Neural-network predictions for materials that may not exist (not simulated directly).

1. Li5Tl3Te2O9 [Pbcn]: ML-DFT (r2SCAN) shear modulus 23 GPa
2. Al5Ga3 [P63/mcm]: ML-DFT (r2SCAN) shear modulus 20 GPa
3. RhIr$_{2}$Cu [C2/m, #12]: ML-DFT (r2SCAN) shear modulus 146 GPa
4. CoRh$_{4}$ [I4/m, #87]: ML-DFT (r2SCAN) shear modulus 136 GPa